| formula | space group | method | onset of direct absorption at 1 per μm [eV] |
|---|---|---|---|
| C15H10S2O | P-1, No. 2 | ML-r2SCAN+rVV10 shifted to the HSE06 gap | 2.84 |
| Sr9Bi4O3 | I4mm, No. 107 | ML-r2SCAN shifted to the HSE06 gap | 1.31 |
| Cu3Sn(SeS3)4 | P-1, No. 2 | ML-r2SCAN+U shifted to the HSE06 gap | 0.97 |
| KAc2F7 | P4/mmm, No. 123 | ML-r2SCAN shifted to the HSE06 gap | 8.83 |
| RbBrCl6 | C2/m, No. 12 | ML-r2SCAN+rVV10 shifted to the HSE06 gap | 3.33 |
| KCd2CrCl8 | P-1 | ML-r2SCAN+U+rVV10 shifted to the HSE06 gap | 4.07 |
| ZnGa2GeAs4 | P-42c | ML-r2SCAN+rVV10 shifted to the HSE06 gap | 1.02 |
| Ag2Cu(SeO3)2 | C2/m, No. 12 | ML-r2SCAN+U shifted to the HSE06 gap | 2.95 |
| C22H18F4O2 | P-1, No. 2 | ML-r2SCAN+rVV10 shifted to the HSE06 gap | 3.67 |
| Cs2Zn2Cd3Se7S | P-1, No. 2 | ML-r2SCAN+rVV10 shifted to the HSE06 gap | 2.47 |
| Cs3Mg2F7 | I4/mmm | ML-r2SCAN+rVV10 shifted to the HSE06 gap | 8.55 |
| NaCaBr3 | R-3 | ML-r2SCAN+rVV10 shifted to the HSE06 gap | 6.01 |